Rough figures, taken from calculations and perturbed at random

[approximate HSE06] monoclinic ZrO2 (P21/c), one Hf atom in place of a host Zr atom paired with a single Si atom replacing Zr at nearest-neighbour distance (remark: some electrons of Hf_Zr–Si_Zr(-2) may be the host's own; some electrons of Si_Zr(-2) may be the host's own): reaction energy gain for Hf_Zr(0) + Si_Zr(-2) → Hf_Zr–Si_Zr(-2) = -0.1 eV
[approximate HSE06] HfO2 (Pca21), Sr substituting for Hf in the first coordination shell of Y at a site normally held by Hf: Fermi-level-dependent binding energy at the conduction band's bottom = -0.6 eV